Estimates, from a fitted model

For each compound: ML-estimated Debye temperature θ_D [K]; ML-estimated formation enthalpy [eV/at.]; ML-estimated volume per atom [Å³]; ML-estimated bulk modulus [GPa]; ML-estimated thermal conductivity [W/(cm K)]
P3WPt2 341 -0.52 14.96 230 0.13
Sr2GeS4 255 -1.64 25.3 39.0 0.013
Cr5B2Ge 613 -0.32 10.56 203 0.15
Ca2Ag6P5 230 -0.40 18.94 71 0.13
BeNi3Sb6S13 235 -0.41 20.9 37.4 0.014
Pd1.01Mn0.99Si 343 -0.51 14.26 120 0.10
Fe0.5Rh1.5 432 -0.09 13.44 231 0.48
NiSrSb 237 -0.73 25.2 58 0.19
LaB2Ru2C 435 -0.49 13.04 192 0.20
LaRhAs3 299 -0.92 20.2 113 0.037
PSbTe 201 -0.05 27.0 37.1 0.018
CaMn2Zn9P8 354 -0.53 18.15 76 0.031
PdMn3 347 -0.21 14.43 95 0.16
HfPPt2 220 -1.06 15.65 210 0.073
Ni2BaO2 298 -1.57 15.30 86 0.09
Pr4P2Sn 242 -1.26 27.4 69 0.040
SnNiMn 306 -0.22 17.33 90 0.25
V4SiCo 556 -0.40 12.92 200 0.12
EuFe2As1.85N0.15 247 -0.66 18.09 48.6 0.029
Ni0.89Co0.11S2 422 -0.43 15.49 87 0.046
V0.05W0.95S2 256 -0.88 17.75 57 0.68
V3P 546 -0.70 12.65 204 0.09
Pd2ZrZnSb2 (F-43m, no. 216) 251 -0.72 20.3 101 0.023
Ru2Dy2Se7 244 -1.11 20.9 87 0.016
In2Y 230 -0.56 25.2 63 0.16
AuS (gold monosulfide) 143 -0.04 21.0 34.7 0.041
Pd0.9Ir0.1 278 0.04 14.65 201 0.52
MnLaSi3 397 -0.56 17.62 98 0.11
BaNi2Ir2 221 -0.15 18.12 118 0.14
Ca3Nd2Si3Ag6Se15 208 -1.05 24.1 50 0.0042
Pb0.3Sn0.8Se0.2Te0.7 176 -0.34 31.0 38.7 0.0078
Ni7Ca4Sb6 281 -0.63 19.44 81 0.27